Surrogate-model predictions

Crystal & Symmetry & System & Method & Result \\
\hline
4H-silicon carbide & P6₃mc, no. 186 & interstitial Mn atom paired with Hf incorporated on the C sublattice (Mnᵢ–Hf_{C}) & ML-HSE & complex binding energy (> 0 is attractive) for (Hf_{C}-Mnᵢ)•••• from Hf_{C}•• + Mnᵢ•• -0.21 eV \\
monoclinic hafnia & - & Sn incorporated on the Hf sublattice paired with N incorporated on the O sublattice (Sn_{Hf}–N_{O}) & estimated HSE & complex binding energy (> 0 is attractive) for neutral pair from neutral constituents 0.31 eV \\